A fitted model's guesses for known or invented materials.

We ran ML-r²SCAN on POF3 [P212121] and found that its largest clamped film e31f is 0.093 C/m².
We ran ML-r²SCAN on Mg6Cd2SeS7 [P-4m2] and found that its largest clamped film e31f is 0.324 C/m².
We ran ML-r²SCAN on lithium fluoride (LiF) [P63mc] and found that its largest clamped film e31f is 0.53 C/m².
When Ca2Nb2Bi2CO12 [Cmc21] is calculated with ML-r²SCAN, the largest clamped film e31f is 0.85 C/m².
When Li2CoTiS4 [Pc] is calculated with ML-r²SCAN and HSE06, the largest clamped film e31f is 0.252 C/m².
When Eu2MnSi2O7 [P-421m] is calculated with ML-PBEsol+U, the largest clamped film e31f is 0.146 C/m².
When Ca2InRuO6 [R3] is calculated with ML-r²SCAN+U and HSE06, the largest clamped film e31f is 1.19 C/m².
When LiYP2O7 [P21] is calculated with ML-r²SCAN, the largest clamped film e31f is 0.250 C/m².
When Mg3BeO4 [Imm2] is calculated with ML-r²SCAN, the largest clamped film e31f is 1.09 C/m².
We ran ML-r²SCAN on SrH2As2O7 [R32] and found that its largest clamped film e31f is 0.210 C/m².
We ran ML-r²SCAN+rVV10 and r²SCAN on Rb3DyZrAg2Te6 [P1] and found that its largest clamped film e31f is 0.167 C/m².
We ran ML-r²SCAN on SnAs2SiTeS3 [P1] and found that its largest clamped film e31f is 0.49 C/m².
When La2CuSbS5 [Ima2] is calculated with ML-r²SCAN, the largest clamped film e31f is 0.82 C/m².
When P2FeOsO6 [R3] is calculated with ML-r²SCAN+U and HSE06, the largest clamped film e31f is 0.44 C/m².
We ran ML-r²SCAN+rVV10 and r²SCAN on LiCdGe3P5 [C2] and found that its largest clamped film e31f is 0.143 C/m².
We ran ML-r²SCAN on lithium zinc antimonide (LiZnSb) [P63mc] and found that its largest clamped film e31f is 0.76 C/m².
We ran ML-r²SCAN+rVV10 and r²SCAN on ordered Sn0.125Ge0.875Se [R3m] and found that its largest clamped film e31f is 1.56 C/m².
We ran ML-r²SCAN on Sr7Cu16CdSi8Se32 [C2] and found that its largest clamped film e31f is 0.239 C/m².
When Ag2MnSiSe4 [Pc] is calculated with ML-r²SCAN, the largest clamped film e31f is 0.36 C/m².
When BeAs2 [I4122] is calculated with ML-r²SCAN+rVV10 and r²SCAN, the largest clamped film e31f is 0.112 C/m².
When Cs5La4Pd4O16F [I-4] is calculated with ML-r²SCAN, the largest clamped film e31f is 0.123 C/m².
We ran ML-r²SCAN on ScIn3O6 [P-421c] and found that its largest clamped film e31f is 0.110 C/m².
We ran ML-r²SCAN on CuBi2As2O7 [R32] and found that its largest clamped film e31f is 0.79 C/m².
We ran ML-r²SCAN on LiH2VO4 [Pna21] and found that its largest clamped film e31f is 0.253 C/m².
We ran ML-r²SCAN on Cs5Pr4Si4O16F [P1] and found that its largest clamped film e31f is 0.124 C/m².
We ran ML-r²SCAN on vanadium trifluoride oxide (VOF3) [P212121] and found that its largest clamped film e31f is 0.249 C/m².
We ran ML-r²SCAN+rVV10 and r²SCAN on O [P3121] and found that its largest clamped film e31f is 0.254 C/m².
We ran ML-r²SCAN on BaAg4Pd2PbF12 [P1] and found that its largest clamped film e31f is 0.77 C/m².
We ran ML-r²SCAN+U and HSE06 on Mg2FeReO6 [R3] and found that its largest clamped film e31f is 1.07 C/m².
When La3GaO6 [Cmc21] is calculated with ML-r²SCAN, the largest clamped film e31f is 0.316 C/m².
When NiTi(PSe4)2 [R3] is calculated with ML-r²SCAN+U and HSE06, the largest clamped film e31f is 0.146 C/m².
We ran ML-r²SCAN and HSE06 on Cu2VO3(TaO4) [Cm] and found that its largest clamped film e31f is 0.66 C/m².